Estimates from a network trained on simulations (not simulated directly):

With ML-r2SCAN+rVV10, we obtain for the Ca2N/single-layer WSi2N4 junction a unrelaxed work of separation of 0.77 J/m². Calculations on monolayer SnSe2 on Ag(111) with ML-r2SCAN+rVV10 yield a unrelaxed work of separation of 1.04 J/m². Calculations on monolayer BiOI on Re(0001) with ML-r2SCAN+rVV10 yield a unrelaxed work of separation of 0.72 J/m². With ML-r2SCAN+rVV10, we obtain for the Cu3Au(111)/single-layer GaSe junction a unrelaxed work of separation of 0.56 J/m². With ML-r2SCAN+rVV10, we obtain for monolayer PtS2 on Al(100) a unrelaxed work of separation of 0.82 J/m². With ML-r2SCAN+rVV10, we obtain for the W(110)/single-layer BiOCl junction a unrelaxed work of separation of 0.63 J/m². With ML-r2SCAN+rVV10, we obtain for the Ni(100)/single-layer MoS2 junction a unrelaxed work of separation of 1.78 J/m². With ML-r2SCAN+rVV10, we obtain for the Co(10-10)/single-layer MoSi2N4 junction a unrelaxed work of separation of 0.55 J/m². With ML-r2SCAN+rVV10, we obtain for the As(01-12)/single-layer SnSe junction a unrelaxed work of separation of 0.44 J/m². With ML-r2SCAN+rVV10, we obtain for the Ca2N/single-layer PtS2 junction a unrelaxed work of separation of 2.19 J/m². Calculations on monolayer SnO on NbS2 with ML-r2SCAN+rVV10 yield a unrelaxed work of separation of 0.30 J/m². With ML-r2SCAN+rVV10, we obtain for monolayer WS2 on ZrSiS a unrelaxed work of separation of 0.30 J/m².